Surrogate-model predictions

ML-hybrid DFT (HSE06) run on 4H-SiC (P63mc), Al on Si's site next to Cl on C's site (remark: shallow levels aren't counted) finished: (+/0) level relative to the valence band maximum = 2.52 eV
ML-estimated DFT (r2SCAN) run on zinc-blende gallium(III) arsenide, W interstitial migration, net charge 0 finished: migration barrier = 1.29 eV
surrogate hybrid DFT (HSE06) run on α-aluminium oxide (R-3c), Zr_Al–Cl_i complex finished: complex binding energy (Fermi level at the valence band maximum, isolated defects minus complex) = -0.4 eV
surrogate hybrid DFT (HSE06) run on beta-Si3N4 (P63/m), O on N's site next to interstitial Mn (remark: shallow levels aren't counted) finished: (+/0) level relative to the valence band maximum = 3.09 eV